Estimated by a model fitted to DFT

According to estimated HSE06 hybrid DFT, the Ti–Cu complex (Ti_{Ge}–Cu_{Ge}) in argutite (germanium dioxide) has a binding energy (positive if they attract) (Cu_Ge(+1) + Ti_Ge(0) → Cu_Ge–Ti_Ge(+1)) of 0.16 eV.
At the ML-estimated HSE06 hybrid DFT level, the Sb–K complex (Sb_{Ga}–K_{Ga}) in wurtzite gallium nitride shows a binding energy (positive if they attract) (K_Ga(-1) + Sb_Ga(+2) → K_Ga–Sb_Ga(+1)) of 1.11 eV.
According to surrogate HSE06 hybrid DFT, Ag on Zn's site next to interstitial Cl in wurtzite ZnO (P63mc) has a binding energy (positive if they attract) (Ag_Zn(0) + Cl_i(+1) → Ag_Zn–Cl_i(+1)) of 0.49 eV.
At the ML-predicted HSE06 hybrid DFT level, Nb on Mo's site next to interstitial N in 2H-MoS2 (P63/mmc) shows a binding energy (positive if they attract) (between neutral defects) of 1.33 eV.